Output of a DFT surrogate (not calculations)

* Au(111) on Mg2SiO4(100) (olivine structure): ML-r²SCAN+rVV10 with HSE06 band edges electron Schottky barrier 4.39 eV
* ZrSiO4 in F-43m, (110) surface: ML-r²SCAN+rVV10 E_vac − E_VBM 7.86 eV
* orthorhombic CsNa2As in Pmmn: ML-r²SCAN+rVV10 ΔHf -0.52 eV per atom
* bixbyite-type Tb2O3, neutral point defect V_O, at the O-rich extreme: ML-DFT-r2SCAN formation energy E_f 7.04 eV
* trigonal LiFeS2 in P-3m1: ML-DFT-r2SCAN (remark: without LO-TO splitting) highest optical phonon frequency at Γ 361 cm-1
* rhombohedral Ni6Ta2Mo2O17(0001) surface in R32: ML-DFT-r2SCAN hydrogen adsorption energy calculated with the r²SCAN functional -0.55 eV
* hexagonal B2O3 in P63: ML-DFT-r2SCAN ε_elec from r2SCAN 2.77
* CsSeF5 in Pbcm, (010) surface: ML-r²SCAN+rVV10 E_vac − E_VBM 7.81 eV